Neural-network predictions for possibly hypothetical materials

Ni2ScNbO6 (P21/c) by ML-r²SCAN -> bulk modulus K 197 GPa
orthorhombic Sr5Mg5Ni8Ag2 (#59) by ML-r²SCAN -> bulk modulus K 50.3 GPa
orthorhombic La3In6NiMoIr (#44) by ML-r²SCAN -> bulk modulus K 78 GPa
orthorhombic ZrPd4S2O2 (#38) by ML-r²SCAN+rVV10 -> bulk modulus K 127 GPa